Estimated by a model fitted to DFT

We ran ML-predicted r²SCAN+rVV10 on a cubic Th(111)/cubic NiMnSb(100) stack and found that its ideal work of separation is 3.1 J/m2.
When a tetragonal Hf2Si(101)/hexagonal MoP(10-11) stack is calculated with ML-predicted r²SCAN+rVV10, the ideal work of separation is 4.1 J/m2.